Learned estimates of DFT results for possibly hypothetical materials (not simulated directly)

We ran an ML model of a dielectric-dependent hybrid+SOC on the BiAl₀.₇₅Ga₀.₂₅O₃/LaGaO₃ heterojunction, coherently strained to (001)-oriented LaAlO₃ (remark: this method failed a lab check) and found that its hole barrier from the first layer into the second is 1.12 eV.